Estimated by a model fitted to DFT

At the ML-predicted r2SCAN level, Cu atom at an interstitial site [+2] in InP (zinc-blende) shows an activation energy for migration of 0.57 eV. At the ML-estimated HSE06 level, a complex of a F interstitial and interstitial H in diamond shows a binding energy (positive if they attract) (between neutral defects) of 4.17 eV. According to ML-HSE06, Ag at a site normally held by Si adjacent to Sn at a site normally held by Si in β-Si3N4 has a binding energy (positive if they attract) (Fermi level at mid-gap) of 0.1 eV. At the ML-HSE06 level, Br at a N site next to a Ga atom at an interstitial site in wurtzite GaN [P63mc] shows a binding energy at E_F = the conduction band's bottom of 0.5 eV. At the ML-predicted HSE06 level, substitutional C on the Ti sublattice next to substitutional W on the Ti sublattice in anatase TiO2 [I41/amd] shows a binding energy (positive if they attract) (Fermi level at the host's own trapped hole's level) of 0.21 eV. At the estimated HSE06 level, Be in place of one Al atom next to a La atom occupying an Al site in α-Al2O3 (remark: shallow levels aren't counted) shows a thermodynamic charge transition level (+1/0) from the valence band of 1.2 eV. According to surrogate HSE06, O at a Si site paired with Pt replacing a C atom in 3C-SiC [F-43m] has a fixed-charge binding energy (q = +2) of 2.45 eV. According to ML-estimated HSE06, one N atom in place of a host O atom directly beside an extra N atom between lattice sites in monoclinic HfO2 (remark: shallow levels aren't counted) has a ε(-2/-4) referenced to the valence band edge of 4 eV. At the estimated HSE06 level, interstitial C as a nearest neighbour of one H atom in an interstitial position in zincite (ZnO) shows a binding energy of the complex formed via C_i(+2) + H_i(+1) → C_i–H_i(+3) of -0.73 eV. According to ML-estimated HSE06, the Si_Zr-Zn_Zr complex in Hf0.5Zr0.5O2 in hafnia's polar orthorhombic form, with Hf and Zr in alternate (001) planes (remark: shallow levels aren't counted) has a E(+2/+1) − E_VBM of 0.4 eV. At the ML-estimated HSE06 level, a nearest-neighbor pair of a H_i interstitial and substitutional Zn on the Si sublattice in SiGe, ordered as zinc blende (the real alloy is random) (remark: shallow levels aren't counted) shows a position of the 0/-1 level above the VBM of 0.04 eV. At the estimated HSE06 level, interstitial H next to interstitial Na in baddeleyite (ZrO2) shows a fixed-charge binding energy (q = +2) of -0.04 eV. According to estimated HSE06, the 1NN complex of W occupying one In site with a single Nb atom replacing Zn in InGaZnO4 [P2/m] (an ordered alloy) (remark: shallow levels aren't counted) has a ε(+6/+4) − E_V of 1.57 eV. According to ML-HSE06, the nearest-neighbour pair of the Ce vacancy and interstitial Co in fluorite CeO2 has a pair binding energy at total charge +2 of 3.02 eV. According to ML-HSE06, P on Al's site next to interstitial O in wurtzite AlN [P63mc] has a pair binding energy (P_Al(0) + O_i(-2) → P_Al–O_i(-2)) of 1.11 eV. According to ML-predicted r2SCAN, Ni-site B with an adjacent Ni vacancy in Ni (fcc) has a migration barrier of 1.22 eV. At the surrogate HSE06 level, the Se_O-V_In complex in bixbyite In2O3 (remark: shallow levels aren't counted) shows an energy of the +1/-1 transition above the valence band top of 2.3 eV. At the surrogate HSE06 level, a single Zn atom replacing Si paired with a single As atom replacing Si at nearest-neighbour distance in low quartz (SiO2) shows a binding energy (attraction positive) for As_Si(+1) + Zn_Si(0) → As_Si–Zn_Si(+1) of 0.67 eV. At the ML-predicted HSE06 level, diffusing Fe interstitials, q = +1 in zinc-blende ZnTe shows a migration energy of 0.43 eV. According to ML-predicted r2SCAN, interstitial vanadium diffusion in bulk 2H-MoS₂ (1+ charge state) has a migration barrier of 1.18 eV. At the ML-HSE06 level, Cd interstitial [+2] in GeO2 (α-quartz) shows a diffusion barrier of 0.31 eV. At the ML-HSE06 level, Na on the Be sublattice as a nearest neighbour of Y substituting for Be in wurtzite BeO shows a pair binding energy (Na_Be(+1) + Y_Be(+1) → Na_Be–Y_Be(+2)) of 0.34 eV. According to ML-r2SCAN, tungsten hopping via vacancies in YOF [R-3m] (rhombohedral, on Y's site, paired with a vacancy of Y, charge 0) has a migration barrier of 3.61 eV. According to surrogate HSE06, interstitial Si beside a C atom at an interstitial site in c-Si (remark: shallow levels aren't counted) has a +1/0 ionization level above the VBM of 0.57 eV.